Neural-network predictions (not simulated directly)

We ran ML-r2SCAN on the neutral v(Te) defect in Ta12Te29 [No. 12] and found that its net moment change per monovacancy (ΔM_vac) is 0.002 Bohr magnetons. When the neutral v(Se) defect in Ba4YSbSe4 [No. 87] is calculated with ML-r2SCAN+rVV10, the net moment change per monovacancy (ΔM_vac) is 0.008 Bohr magnetons. We ran ML-r2SCAN on a neutral O vacancy in Sr3Ca9Al14Cu10O44 [P-43m] and found that its net moment change per monovacancy (ΔM_vac) is -0.090 Bohr magnetons. We ran ML-r2SCAN on the neutral v(Cr) defect in CrAg6 [No. 12] and found that its net moment change per monovacancy (ΔM_vac) is 3.453 Bohr magnetons. When the neutral v(Pd) defect in Ga2Pd9Sb [No. 123] is calculated with ML-r2SCAN, the net moment change per monovacancy (ΔM_vac) is 0.004 Bohr magnetons. We ran ML-r2SCAN+rVV10 on the neutral v(Ag) defect in silver aluminum sulfide [No. 122] and found that its net moment change per monovacancy (ΔM_vac) is 0.002 Bohr magnetons. We ran ML-r2SCAN on the neutral v(N) defect in La3Y3Mg2Zr2N10 [No. 2] and found that its net moment change per monovacancy (ΔM_vac) is -0.002 Bohr magnetons. We ran ML-r2SCAN on the neutral v(Nb) defect in Nb5Mg4 [No. 193] and found that its net moment change per monovacancy (ΔM_vac) is 0.006 Bohr magnetons. We ran ML-r2SCAN on the neutral v(N) defect in Sr12InSiGeAuN4 [No. 186] and found that its net moment change per monovacancy (ΔM_vac) is -0.001 Bohr magnetons. We ran ML-r2SCAN on the neutral v(N) defect in Co2W3N5 [No. 187] and found that its net moment change per monovacancy (ΔM_vac) is 0.023 Bohr magnetons. We ran ML-r2SCAN on the neutral v(In) defect in CaPtIn2 [No. 63] and found that its net moment change per monovacancy (ΔM_vac) is -0.001 Bohr magnetons. When the neutral v(Se) defect in CuCd2YSe4 [No. 121] is calculated with ML-r2SCAN+rVV10, the net moment change per monovacancy (ΔM_vac) is -0.002 Bohr magnetons. We ran ML-r2SCAN on a neutral In vacancy in TaRh4In3 [Pmmn] and found that its net moment change per monovacancy (ΔM_vac) is 0.000 Bohr magnetons. We ran ML-r2SCAN+rVV10 on the neutral v(S) defect in LaCuSnSeS2 [No. 63] and found that its net moment change per monovacancy (ΔM_vac) is -0.001 Bohr magnetons. We ran ML-r2SCAN on the neutral v(O) defect in LaTi2O3 [No. 164] and found that its net moment change per monovacancy (ΔM_vac) is 0.011 Bohr magnetons. When the neutral v(Mn) defect in NbMnSn2 [No. 139] is calculated with ML-r2SCAN, the net moment change per monovacancy (ΔM_vac) is 3.276 Bohr magnetons.